Compound  Method  Remark  Estimated Tauc gap [eV]
amorphous In$_{3}$Te$_{7}$  ML-r²SCAN with HSE06's shift  a learned potential made the glass; this method failed a lab check  0.85
amorphous Ge$_{2}$AsTe$_{6}$Se  ML-r²SCAN with HSE06's shift  a learned potential made the glass; this method failed a lab check  0.70
amorphous Si57B30Al13 oxide  ML-r²SCAN with HSE06's shift  a learned potential made the glass; this method failed a lab check  7.60
amorphous Si$_{15.3}$P$_{9.9}$Li$_{8.8}$Na$_{4.2}$O$_{61.8}$  ML-r²SCAN with HSE06's shift  a learned potential made the glass; this method failed a lab check  7.05
amorphous Hf$_{15.8}$Ti$_{9.3}$Nb$_{7.1}$O$_{67.8}$  ML-r²SCAN with HSE06's shift  a learned potential made the glass; this method failed a lab check  4.22
amorphous Al$_{27.3}$Ta$_{9.1}$O$_{63.6}$  ML-r²SCAN with HSE06's shift  a learned potential made the glass; this method failed a lab check  5.04
amorphous SnSbTe (atomic ratio Sn:Sb:Te = 3:27:70)  ML-r²SCAN with HSE06's shift  a learned potential made the glass; this method failed a lab check  0.52
amorphous Zr54Ta32Si7Hf7 oxide  ML-r²SCAN with HSE06's shift  a learned potential made the glass; this method failed a lab check  4.91
amorphous Lu$_{15}$W$_{8.9}$Zn$_{8.6}$Si$_{3.2}$O$_{64.3}$  ML-r²SCAN with HSE06's shift  a learned potential made the glass; this method failed a lab check  4.29
amorphous Nb$_{22.4}$Sc$_{8.7}$O$_{68.9}$  ML-r²SCAN with HSE06's shift  a learned potential made the glass; this method failed a lab check  4.29
amorphous Zr$_{3}$Si$_{7}$  ML-r²SCAN with HSE06's shift  a learned potential made the glass; this method failed a lab check  2.33
amorphous Si$_{26.5}$Al$_{4}$P$_{3}$O$_{66.5}$  ML-r²SCAN with HSE06's shift  a learned potential made the glass; this method failed a lab check  7.47
amorphous Ga$_{28.9}$Ca$_{16.3}$O$_{44.9}$N$_{9.9}$  ML-r²SCAN with HSE06's shift  a learned potential made the glass; this method failed a lab check  3.36
amorphous Hf$_{17.9}$La$_{9.5}$Al$_{9.1}$O$_{63.6}$  ML-r²SCAN with HSE06's shift  a learned potential made the glass; this method failed a lab check  5.64
amorphous W$_{9.7}$In$_{9}$Mg$_{8.6}$Sn$_{7.2}$O$_{65.5}$  ML-r²SCAN with HSE06's shift  a learned potential made the glass; this method failed a lab check  3.86
amorphous Zr$_{31.3}$Ba$_{3.1}$O$_{65.6}$  ML-r²SCAN with HSE06's shift  a learned potential made the glass; this method failed a lab check  5.13
amorphous Ta$_{21}$Hf$_{7.1}$Nb$_{1.5}$O$_{70.4}$  ML-r²SCAN with HSE06's shift  a learned potential made the glass; this method failed a lab check  4.63
amorphous Sb26As11Se63  ML-r²SCAN with HSE06's shift  a learned potential made the glass; this method failed a lab check  1.36
amorphous Si84Co12Hf4 oxide  ML-r²SCAN with HSE06's shift  a learned potential made the glass; this method failed a lab check  5.30
amorphous Si4Te96  ML-r²SCAN with HSE06's shift  a learned potential made the glass; this method failed a lab check  0.51
amorphous GePTe (atomic ratio Ge:P:Te = 28:4:68)  ML-r²SCAN with HSE06's shift  a learned potential made the glass; this method failed a lab check  0.52
amorphous MgWSe (atomic ratio Mg:W:Se = 42:41:17)  ML-r²SCAN with HSE06's shift  a learned potential made the glass; this method failed a lab check  2.39
amorphous Hf54La46 oxide  ML-r²SCAN with HSE06's shift  a learned potential made the glass; this method failed a lab check  5.43
amorphous Hf78Zr12Mg10 oxynitride with 35% N  ML-r²SCAN with HSE06's shift  a learned potential made the glass; this method failed a lab check  3.50
amorphous As28P26Sb46  ML-r²SCAN with HSE06's shift  a learned potential made the glass; this method failed a lab check  0.34
amorphous Sn78Ga11Si11 oxide  ML-r²SCAN with HSE06's shift  a learned potential made the glass; this method failed a lab check  2.48
amorphous Nb$_{10}$Ti$_{10}$La$_{7.4}$Ta$_{4.8}$O$_{67.9}$  ML-r²SCAN with HSE06's shift  a learned potential made the glass; this method failed a lab check  4.31
amorphous Cu73W27 oxide  ML-r²SCAN with HSE06's shift  a learned potential made the glass; this method failed a lab check  3.67
amorphous Nb$_{19.3}$Ti$_{5.7}$Si$_{5.1}$O$_{69.9}$  ML-r²SCAN with HSE06's shift  a learned potential made the glass; this method failed a lab check  4.22
amorphous Si61Al17Bi11Ba11 oxynitride with 50% N  ML-r²SCAN with HSE06's shift  a learned potential made the glass; this method failed a lab check  3.82
amorphous Ge11Te89  ML-r²SCAN with HSE06's shift  a learned potential made the glass; this method failed a lab check  0.53
amorphous Ge83Ta17 oxide  ML-r²SCAN with HSE06's shift  a learned potential made the glass; this method failed a lab check  5.06